Estimated by a model fitted to DFT

We ran ML-predicted r²SCAN+rVV10 on Au2O3(110) covered by AlAs(110) and found that its ideal work of separation (W_sep) is 3.8 J m⁻².
We ran ML-predicted r²SCAN+rVV10 on CsAgO(110) covered by CaPtO3(010) and found that its ideal work of separation (W_sep) is 1.31 J m⁻².